Estimated by a model fitted to DFT

Task: estimate the estimated HSE06 hybrid DFT result for a nearest-neighbor K_Al–Be_Al pair in sapphire (Al2O3).
Answer: complex binding energy for Fermi level in the middle of the gap (energy cost of separating the pair) -0.42 eV

Task: estimate the ML-estimated HSE06 hybrid DFT result for a nearest-neighbor P_N–Mn_Ga pair in wurtzite GaN (space group P63mc) (remark: shallow levels aren't counted).
Answer: (+1/0) thermodynamic transition level above the valence band edge 1.03 eV

Q: What does ML-predicted HSE06 hybrid DFT give for a nearest-neighbor Zn_i–Fe_i pair in wurtzite ZnO (space group P63mc) (remark: shallow levels aren't counted)?
A: The (+2/+1) thermodynamic transition level above the valence band edge is 2.38 eV.

Task: estimate the estimated HSE06 hybrid DFT result for a nearest-neighbor Lu_Al–B_Al pair in wurtzite AlN.
Answer: complex binding energy for Fermi level at the valence band maximum (energy cost of separating the pair) 0.57 eV

Task: estimate the surrogate HSE06 hybrid DFT result for a vanadium interstitial adjacent to an Al dopant on a Si site in 4H-SiC (space group P63mc).
Answer: complex binding energy for Al_Si′ + vanadium_i••• -> (Al_Si-vanadium_i)•• (energy cost of separating the pair) 1.85 eV

Q: What does estimated HSE06 hybrid DFT give for a nearest-neighbor Hf_Ga–Ba_Ga pair in beta-Ga2O3?
A: The complex binding energy for neutral pair from neutral constituents (energy cost of separating the pair) is 3.49 eV.

Q: What does ML-predicted HSE06 hybrid DFT give for W on Zr's site next to interstitial K in HfZrO4 (space group Pc) (an ordered alloy)?
A: The complex binding energy for W_Zr′ + K_i• -> (W_Zr-K_i)× (energy cost of separating the pair) is 0.44 eV.